- YNi$_{5}$Ge$_{3}$ (Pnma, #62): ML-r2SCAN, quasi-harmonic to first order mean linear thermal expansion at 300 K by r2SCAN 12 10⁻⁶/K
- Cs2IBr (R-3m): ML-r2SCAN+rVV10 hole mass 4 m_e
- amorphous Al$_{0.16}$Ga$_{0.15}$Te$_{0.69}$: an ML model of a learned potential density 5.0 g/cm³
- Sr$_{2}$CdTeO$_{6}$ (C2/m, #12): ML-r²SCAN static permittivity 15
- Fm$\bar{3}$m Cu(100) contact on C2/m Zn$_{2}$V$_{2}$O$_{7}$(021): ML-r2SCAN+rVV10 with HSE06 band edges (remark: this method failed a lab check) electron barrier 0.3 eV
- Ca$_{4}$IrCu (C2/c, #15): ML-r²SCAN bulk modulus 33 GPa
- Fe$_{11}$Al$_{4}$ (P4$_{2}$/mnm, #136): ML-r²SCAN bulk modulus 147 GPa
- 1L SnS contacted by NbN(100): ML-r2SCAN+rVV10 with HSE06 band edges (remark: this method failed a lab check) electron barrier 0.5 eV
- KNaMgCl$_{4}$ (Pmc2$_{1}$, #26): ML-r²SCAN mean lattice thermal conductivity with one isotope of each element at 300 K by the Boltzmann equation in r2SCAN 1.0 W/(m K)
- Sc$_{2}$Ga$_{2}$B$_{4}$N (Pmma, #51): ML-r²SCAN shear modulus 117 GPa
- Pnnm RuSb$_{2}$(010)/R$\bar{3}$m RbTbS$_{2}$(10$\bar{1}$4) interface: ML-r2SCAN+rVV10 (remark: this method failed a lab check) work of separation 0.4 J/m²
- amorphous Fe66P26W8: ML-r²SCAN (remark: a learned potential made the glass) density 8.2 g/cm³
- La$_{2}$SbAsO$_{8}$ (P2$_{1}$/c, #14): ML-r2SCAN+D4 shear modulus 47 GPa
- (0 0 1) Ta$_{2}$IrAl$_{3}$ surface (P4/mmm, #123): ML-r²SCAN work function 3.8 eV
- 2L-CuPSe$_{3}$: ML-r2SCAN+rVV10 (remark: this method failed a lab check) work of separation 0.28 J/m²
- Mg4HfW2O12 (R-3): ML-r²SCAN electronic permittivity 4.5
- Li3Sc8O12 (Cmmm): ML-r²SCAN bulk modulus 165 GPa
- (02$\bar{2}$1) SrCu$_{3}$Mn$_{3}$RuO$_{12}$ surface (R$\bar{3}$, #148): ML-r²SCAN surface energy 1.4 J/m²
- P4$_{2}$/mnm IrO$_{2}$(110) contact on P2$_{1}$/c LaVO$_{4}$(011): ML-r2SCAN+rVV10 with HSE06 band edges (remark: this method failed a lab check) electron barrier 2.3 eV
- (1 1 $\bar{1}$) LiSr$_{2}$Fe$_{2}$N$_{3}$ surface (C2/c, #15): ML-r²SCAN surface energy 0.9 J/m²
- CeMgInCu5 (Cmmm), (010) surface: ML-r²SCAN adsorption energy of H by r2SCAN -0.6 eV
- CaCuSi (Imm2): ML-r²SCAN plasma frequency 3.4 eV
- amorphous Al64As27Sr9 oxynitride with 15% N: ML-HSE (remark: a learned potential made the glass) predicted gap with tail states 4.1 eV
- OCl (F-43m): ML-r²SCAN shear modulus 3.6 GPa